Machine-learning estimates for real and hypothetical materials (not simulated directly):

Formula	Space group	System	Method	Remark	Result
Mg(0001)/monolayer WSi2N4 contact	-	-	ML-r²SCAN+rVV10	-	unrelaxed work of separation W_sep 0.2 J m⁻²
C5Ca4Te	R3m	absolute temperature 300 K	ML-r²SCAN	-	phonon thermal conductivity of the isotopically pure crystal 2.3 W/m-K
B4Cr2Ta	Immm	-	ML-PBEsol + spin-orbit coupling	-	intrinsic resistivity at 300 K 26 μΩ-cm
Ag2Bi9LaO2Sr3Te3	P4mm	-	ML-r²SCAN	-	predicted band-gap energy 0.0 eV
ScSi on diamond(110)	-	-	ML-r²SCAN	-	interface energy 3.4 J m⁻²
amorphous Y0.78Sr0.14Si0.08O1.143N0.218	-	-	ML-r²SCAN+rVV10	a learned potential made the glass	mass density ρ_m 4.9 g/cc
a-Al2O3 with a Zr3Pb overlayer	-	-	ML-r²SCAN	a learned potential made the glass	unrelaxed work of separation 1.5 J m⁻²
Eu on Ge(111)	-	-	ML-r²SCAN with HSE06 band edges	this method failed a lab check	Schottky barrier Φ_n 0.5 eV
LiInMgP2	R3m	-	ML-r²SCAN+rVV10	-	compression modulus 58 GPa
As4S4	P21/c	O on S's site	an ML model of the study of a defect (r²SCAN+rVV10, against HSE06's band edges)	further charges may be stable	formation energy of the defect with the Fermi level at mid-gap, under growth conditions that favour it 0.4 eV
amorphous SiO2/HfO2 gate stack with 50% Pm–50% Lu oxide dipole layer	-	-	ML-r²SCAN	a learned potential made the glass; this method failed a lab check; the HfO2 is largely crystalline	threshold voltage shift -0.40 V
MgSe2Zn	Pmn2_1	aluminum at the zinc position	ML-HSE06	further charges may be stable	E(+/0) - E_VBM 3.0 eV
Ca2O3PPtSe3	P-1	-	ML-r²SCAN	-	r2SCAN electronic dielectric constant 5.6
Fe2GaZrO6	R3	-	ML-r²SCAN+U	-	electron effective mass 9 m_e
Ca3Al2P4	C2/c	Zn on Ca's site	ML-DD-RSH-CAM	further charges may be stable	E(0/-) - E_VBM 1.7 eV
SbY on amorphous Al2O3 with 4.5 O/nm² between them	-	-	ML-r²SCAN	a learned potential made the glass	unrelaxed work of separation 2.8 J m⁻²
AlHf3S6	C2/m	-	ML-r²SCAN+rVV10, from the Fermi surface	-	average plasma frequency ω_p 3.3 eV
amorphous Si29As27Te44	-	-	ML-HSE06	a learned potential made the glass	predicted band gap E_g excluding band-tail states 1.7 eV
KEuCl3	Pm-3m	-	ML-r²SCAN+rVV10	-	compression modulus 26 GPa
La4Ni5ScSn5	R3m	-	ML-r²SCAN	-	plasma energy ħω_p 2.2 eV
SrMgCrF7	P21/c	-	ML-r²SCAN+U	-	electron effective mass 17 m_e
Al10Ge8Tc9	I4mm	-	ML-r²SCAN	-	predicted band-gap energy 0.0 eV
amorphous (In2O3)0.325(SrO)0.331(SnO2)0.199(GeO2)0.146	-	-	ML-r²SCAN+rVV10	a learned potential made the glass	mass density ρ_m 5.9 g/cc
AgCa14Pd14Si7(101)	Pmma	-	ML-r²SCAN	-	surface energy γ 0.9 J m⁻²